Estimated by a model fitted to DFT

When a defect pair of a vacant O site and a Na dopant on an Al site in alpha-alumina [R-3c] is calculated with ML-estimated HSE06 (remark: shallow levels aren't counted), the charge-state transition level (2+/+) referenced to the VBM is 0.37 eV.

When a defect pair of a P dopant on a Hf site and a Mo dopant on a Hf site in monoclinic hafnium oxide is calculated with ML-predicted HSE06 (remark: shallow levels aren't counted), the charge-state transition level (2+/+) referenced to the VBM is 3.26 eV.